Estimated by a model fitted to DFT

ML-predicted r²SCAN+rVV10 gives a film of V (100) [Im-3m] on Pt2Ge (10-11) [P-62m] an ideal work of separation (W_sep) of 5 J/m^2.
ML-predicted r²SCAN+rVV10 gives a film of Ti (10-11) [P63/mmc] on Nb5Ge3 (110) [I4/mcm] an ideal work of separation (W_sep) of 4.4 J/m^2.
ML-predicted r²SCAN+rVV10 predicts that a film of AlNbO4 (001) [C2/m] on OsP2 (101) [Pnnm] has an ideal work of separation (W_sep) of 0.7 J/m^2.
ML-predicted r²SCAN+rVV10 predicts that a film of MoO2 (001) [P42/mnm] on Ta2AlC (0001) [P63/mmc] has an ideal work of separation (W_sep) of 3.9 J/m^2.
ML-predicted r²SCAN+rVV10 predicts that a film of Mo (111) [Im-3m] on C (0001) [P63/mmc] has an ideal work of separation (W_sep) of 1 J/m^2.
ML-predicted r²SCAN+rVV10 gives Pm-3m LaPb3(110) on P63/m Nb3S4(10-10) an ideal work of separation (W_sep) of 1.6 J/m^2.
ML-predicted r²SCAN+rVV10 predicts that a film of V (110) [Im-3m] on Rh2P (111) [Fm-3m] has an ideal work of separation (W_sep) of 4.2 J/m^2.
ML-predicted r²SCAN+rVV10 predicts that P63/mmc Zn(0001) on Fm-3m PtSn2(111) has an ideal work of separation (W_sep) of 1.1 J/m^2.